Surrogate-model predictions

{"compound": "m-hafnium dioxide", "system": "phosphorus substitutional on hafnium next to a vacant oxygen site", "method": "estimated DFT-HSE06", "remark": "shallow levels aren't counted", "charge-state transition level (+1/0) under the CBM [eV]": 1.63}
{"compound": "3C-silicon carbide", "system": "chlorine substitutional on carbon next to interstitial nitrogen", "method": "ML-predicted DFT-HSE06", "pair binding energy (positive if bound) for Fermi energy at the conduction band edge [eV]": 1.6}
{"compound": "aluminum nitride", "system": "gallium substitutional on aluminum next to a manganese substitutional on aluminum", "method": "ML-predicted DFT-HSE06", "pair binding energy (positive if bound) for neutral defects [eV]": 0.01}
{"compound": "hexagonal germanium oxide", "system": "sulfur substitutional on oxygen next to interstitial vanadium", "method": "surrogate DFT-HSE06", "pair binding energy (positive if bound) for neutral defects [eV]": 0.49}
{"compound": "cubic scandium(III) oxide", "system": "calcium substitutional on scandium next to interstitial potassium", "method": "ML-DFT-HSE06", "pair binding energy (positive if bound) for Ca_Sc′ + K_i^• ⇌ (Ca_Sc–K_i)^× [eV]": 0.4}
{"compound": "zinc telluride", "system": "manganese substitutional on zinc next to interstitial hydrogen", "method": "ML-DFT-HSE06", "remark": "shallow levels aren't counted", "charge-state transition level (-1/-2) referenced to the VBM [eV]": 1.87}
{"compound": "CuAu-I ordered GaInAs2", "space_group": "P-4m2", "system": "carbon substitutional on indium next to a nitrogen substitutional on arsenic, ordered alloy", "method": "estimated DFT-HSE06", "remark": "shallow levels aren't counted", "charge-state transition level (0/-1) under the CBM [eV]": 0.19}
{"compound": "θ-aluminium oxide", "space_group": "C2/m", "system": "silicon substitutional on aluminum next to a tellurium substitutional on oxygen", "method": "estimated DFT-HSE06", "pair binding energy (positive if bound) for Si_Al′ + Te_O^× ⇌ (Si_Al–Te_O)′ [eV]": 1.21}